Machine-learning estimates

- FeCu3Ag20 [Cmmm]: ML-r²SCAN Poisson ratio 0.36
- Cu3Ta7O19 (copper tantalum oxide) [C2]: ML-r²SCAN+U Poisson ratio 0.36
- intermetallic ScBaRhZn [F-43m]: ML-r²SCAN Poisson ratio 0.38
- CsSc2Ge4 (cesium scandium germanide) [Immm]: ML-r²SCAN Poisson ratio 0.25
- YLa2AsC4 [C2/m]: ML-r²SCAN Poisson ratio 0.31
- Y3Cr2B2N3 [I4/mmm]: ML-r²SCAN Poisson ratio 0.21
- intermetallic Hf6RuAl2 [P-62m]: ML-r²SCAN Poisson ratio 0.28
- Ba3P2O2S6 [P-3m1]: ML-r²SCAN Poisson ratio 0.32
- Gd5V2O12 (gadolinium vanadium oxide) [C2]: ML-r²SCAN+U Poisson ratio 0.31
- FeTi3Nb2O12 (iron titanium niobium oxide) [Cmmm]: ML-r²SCAN+U Poisson ratio 0.30
- intermetallic Mn2AuHf [P4/mmm]: ML-r²SCAN Poisson ratio 0.29
- Ti6CoP2 [P-62m]: ML-r²SCAN Poisson ratio 0.25
- Hf5C6 [C2/m]: ML-r²SCAN Poisson ratio 0.20
- Be2AlO2N [R3m]: ML-r²SCAN Poisson ratio 0.21
- HfTa3Zn2Ni3PdRh6 [R3m]: ML-r²SCAN Poisson ratio 0.35
- Zr2V21CuSn3Rh3 [I4/mmm]: ML-r²SCAN Poisson ratio 0.31
- ZnNi2PtO2F12 [C2/c]: ML-r²SCAN+U Poisson ratio 0.29
- ErOsGe [Pnma]: ML-r²SCAN Poisson ratio 0.31
- Mg2Cr3Co4CuSi2 [P4/mmm]: ML-r²SCAN Poisson ratio 0.24
- AlAgSnS4 [Imma]: ML-r²SCAN Poisson ratio 0.33
- Mg27In10Hg18Bi3Sb2 [P1]: ML-r²SCAN Poisson ratio 0.36
- intermetallic Cu3Ga [Immm]: ML-r²SCAN Poisson ratio 0.37
- ScNi4As2 (scandium nickel arsenide) [P4_2/mnm]: ML-r²SCAN Poisson ratio 0.33
- intermetallic Ga3V [P4/mmm]: ML-r²SCAN Poisson ratio 0.22
- intermetallic Sr6InPd [Amm2]: ML-r²SCAN Poisson ratio 0.29
- intermetallic RhPdAlSn [I-4m2]: ML-r²SCAN Poisson ratio 0.38
- Hf5Zr2Nb2Zn2Ga2 [R-3m]: ML-r²SCAN Poisson ratio 0.31
- La8SnBi4Te3 (lanthanum tin bismuth telluride) [R-3m]: ML-r²SCAN+rVV10 Poisson ratio 0.26
- TlFeAs2O6 [P-31c]: ML-r²SCAN+rVV10 Poisson ratio 0.28
- Ta2Al6Mo3W3N16 [Cmcm]: ML-r²SCAN Poisson ratio 0.21
- intermetallic ScLa2Ni9 [R3m]: ML-r²SCAN Poisson ratio 0.34
- Ba3HoB9O18 [P6_3/m]: ML-r²SCAN Poisson ratio 0.28